# Properties predicted by machine learning for real and hypothetical materials

crystal & symmetry & system & theory & remark & result \\
\hline
cubic NaCl(100)/cubic BaSnO$_{3}$(100) heterojunction & - & - & ML-r2SCAN+rVV10 with HSE06 band edges & - & VBM of NaCl relative to BaSnO$_{3}$ -0.43 eV \\
Ba2Ta2O7 & C2 & (001) surface & ML-r2SCAN meta-GGA & - & E$_{vac}$ − E$_{VBM}$ 5.23 eV \\
amorphous Ge10Sb13As5Ga72 & - & - & ML-r2SCAN+rVV10 & a learned potential made the glass & Young's modulus 65 GPa \\
α-BiNbO$_{4}$(010)/tetragonal CuGaS$_{2}$(110) heterojunction, fit 2 & - & - & ML-r2SCAN+rVV10 with HSE06 band edges & - & VBM of BiNbO$_{4}$ relative to CuGaS$_{2}$ -1.79 eV \\
Cs5Sn2H7Pd & Pmc21 & - & ML-r2SCAN meta-GGA & without LO-TO splitting & maximum zone-center phonon frequency (no LO-TO splitting) 1931 cm⁻¹ \\
MgBe$_{10}$C$_{4}$N$_{2}$ & P-4m2 & V$_{N}^{0}$, N-rich chemical potentials & ML-r2SCAN meta-GGA & - & ΔE$_{f}$ 5.65 eV \\
anti-anatase-type Mo$_{2}$N(101) with a RuAl(110) overlayer & - & - & ML-r2SCAN+rVV10 & this method failed a lab check & ideal work of separation (W$_{sep}$) 3.83 J m⁻² \\
In$_{x}$Al$_{1-x}$P (x = 0.8125)/In$_{0.6875}$Al$_{0.0625}$Ga$_{0.25}$As$_{0.75}$P$_{0.25}$ heterostructure, pseudomorphic on Al$_{0.0625}$Ga$_{0.9375}$As(001) & - & - & ML-HSE06 with spin–orbit coupling & this method failed a lab check & CBM of In$_{0.6875}$Al$_{0.0625}$Ga$_{0.25}$As$_{0.75}$P$_{0.25}$ relative to In$_{0.8125}$Al$_{0.1875}$P -0.44 eV \\
HgCd$_{16}$Zn$_{7}$Se$_{16}$S$_{8}$ & Pm & - & ML-HSEsol & - & predicted band gap E$_{g}$ 1.72 eV \\
Cu$_{6}$GaP(0001) slab & P-6m2 & - & ML-r2SCAN meta-GGA & - & E$_{surf}$ 1.11 J m⁻² \\
AgZn$_{2}$AlS$_{4}$ & I-42m & Ga$_{Al}$ & ML-HSE06 hybrid DFT & further charges may be stable & E(+/0) - E$_{VBM}$ 0.01 eV \\
Rb$_{2}$SeN & Imm2 & - & ML-r2SCAN+rVV10 & - & heat of formation -0.77 eV atom⁻¹ \\
BaYGe & I4/mmm & - & ML-r2SCAN meta-GGA & - & intrinsic resistivity at 300 K 144 micro-ohm cm \\
orthorhombic PbBr$_{2}$(100)/cubic GeTe(110) heterojunction & - & - & ML-r2SCAN+rVV10 with HSE06 band edges & - & VBM of PbBr$_{2}$ relative to GeTe -2.70 eV \\
K$_{4}$Sr$_{4}$BiV$_{3}$O$_{16}$ & P1 & - & ML-r2SCAN+U & - & predicted band gap E$_{g}$ 2.69 eV \\
La2Fe2AsO2Te & P4mm & - & ML-r2SCAN meta-GGA & - & ħω_p 0.83 eV \\
Ti$_{4}$Fe$_{3}$Sn$_{3}$CO$_{21}$ & P4/mmm & - & ML-r2SCAN meta-GGA & - & ħω_p 0.86 eV \\
Y$_{28}$Mg$_{5}$Al$_{3}$ & Pca2$_{1}$ & - & ML-r2SCAN meta-GGA & - & intrinsic resistivity at 300 K 215 micro-ohm cm \\
NaHoBr4 & Cmcm & - & ML-r2SCAN+rVV10 & - & modulus of elasticity in shear 8.6 GPa \\
La$_{3}$Co$_{2}$Si$_{4}$ & C2/m & - & ML-r2SCAN, quasi-harmonic to first order & - & α$_{V}$/3 at 300 K (r2SCAN) 9.8 ppm/K \\
amorphous As$_{38}$Ge$_{22}$Se$_{12}$Te$_{28}$ & - & - & ML-r2SCAN+D3 & a learned potential made the glass & energy of formation (E$_{form}$) 0.06 eV atom⁻¹ \\
MgSnAs$_{2}$ & I-42d & - & ML-r2SCAN+rVV10 & - & mean linear CTE at 300 K 4.6 ppm/K \\
Sr$_{3}$Al$_{2}$O$_{6}$ & I4/mmm & - & ML-r2SCANh & - & ε$_{s}$ 12.0 \\
AgSiO3 & Pmmm & - & ML-HSE06 hybrid DFT & - & predicted band gap E$_{g}$ 1.98 eV \\
RbNa$_{2}$Tl$_{3}$Sn$_{2}$Bi$_{2}$O$_{11}$ & P-1 & - & ML-HSE06 hybrid DFT & - & ion-clamped dielectric constant 4.66 \\
amorphous La81Si19 oxynitride with 12% N & - & - & ML-r2SCAN meta-GGA & a learned potential made the glass & low-frequency dielectric constant 23.8 \\
RbNbSCl4 & C2 & - & ML-r2SCAN meta-GGA & - & ε$_{∞}$ (r2SCAN) 3.42 \\
CrSO$_{4}$·3H$_{2}$O(010) slab & Cc & from the bulk band edges & ML-HSE06 hybrid DFT & - & E$_{vac}$ − E$_{VBM}$ 5.71 eV \\
TlPd$_{2}$S$_{3}$ & P-3m1 & V$_{S}^{0}$, S-rich chemical potentials & ML-r2SCAN meta-GGA & - & ΔE$_{f}$ 1.94 eV \\
CsSmMo$_{2}$O$_{8}$ & P2/c & - & ML-HSE06 hybrid DFT & - & ion-clamped dielectric constant 3.27 \\
amorphous H54B23N14Ti9 at 1.810 g/cm³ & - & - & ML-r2SCAN+rVV10 & a learned potential made the glass & Young's modulus 96 GPa \\
Ca2Cu2Te3 & P-3m1 & - & ML-r2SCAN meta-GGA & - & incompressibility 48.0 GPa \\